the tetragonal YSi2(103)/orthorhombic Ta3N5(001) contact was studied in ML-r²SCAN+rVV10 with HSE06 band edges (remark: this method failed a lab check), where its n-type Schottky barrier equals 0.24 eV.

the orthorhombic Hf3AlN(021)/trigonal BaMg2Sb2(10-11) contact was studied in ML-r²SCAN+rVV10 with HSE06 band edges (remark: this method failed a lab check), where its n-type Schottky barrier equals 0.18 eV.

the tetragonal V3B2(100)/tetragonal ZrO2(001) contact, fit 2 was studied in ML-r²SCAN+rVV10 with HSE06 band edges (remark: this method failed a lab check), where its n-type Schottky barrier equals 1.17 eV.

Within ML-r²SCAN+rVV10 with HSE06 band edges, the hexagonal Ta2GaC(0001)/cubic KI(110) contact, fit 3 (remark: this method failed a lab check) is found to have an n-type Schottky barrier of 1.01 eV.